Surrogate-model predictions

ML-estimated HSE06 run on wurtzite AlN, complex of interstitial K and the V_Al defect at nearest-neighbour separation (remark: shallow levels aren't counted) finished: +1/0 transition level relative to the CBM (downward) = 4.42 eV
estimated HSE06 run on low quartz (SiO2), K at an interstitial site directly beside Be substituting for Si (remark: shallow levels aren't counted) finished: transition level below conduction band (0/-1) = 5.7 eV
surrogate HSE06 run on HfO2 in Pca21, Na_i interstitial beside Lu replacing a Hf atom (remark: shallow levels aren't counted) finished: CBM-referenced depth of ε(0/-2) = 0.36 eV